Machine-learning estimates, not calculations

Within surrogate HSE06, a nearest-neighbor pair of a Mn_i interstitial and lithium at a gallium site in wurtzite GaN is found to have an energy gain upon Li_Ga(-1) + Mn_i(+2) → Li_Ga–Mn_i(+1) of 3.8 eV. Within ML-predicted HSE06, the Nb-on-Zn substitution with In substituting for Zn as its nearest neighbour in wurtzite ZnO is found to have an energy lowering upon pairing, In_Zn(+1) + Nb_Zn(+2) → In_Zn–Nb_Zn(+3) of -0.84 eV. Substitutional P on the Al site and an interstitial O atom side by side in α-Al2O3 was studied in estimated HSE06, where its E_B (neutral) equals 4.09 eV. Al on Hf's site next to a vacancy of Si in hafnon, HfSiO4 was studied in ML-predicted HSE06 (remark: shallow levels aren't counted), where its transition level above valence band (0/-1) equals 1.31 eV. The Ag_Al-Se_N complex in 2H-AlN was studied in estimated HSE06 (remark: shallow levels aren't counted), where its transition level above valence band (+3/+2) equals 0.23 eV. Y replacing a Zr atom beside substitutional Fe on the Zr sublattice in monoclinic ZrO2 [P21/c] was studied in estimated HSE06 (remark: shallow levels aren't counted), where its thermodynamic -2/-3 level above the valence band equals 3.59 eV. Within ML-estimated HSE06, In on the Ga site beside substitutional Ga on the P sublattice in zinc-blende GaP is found to have a stabilization energy of the pair in Ga_P(+1) + In_Ga(0) → Ga_P–In_Ga(+1) of 0.32 eV. Ga on Si's site next to Sn on Si's site in α-quartz SiO2 [P3221] was studied in ML-HSE06 (remark: shallow levels aren't counted), where its 0/-1 level relative to the VBM equals 1.58 eV.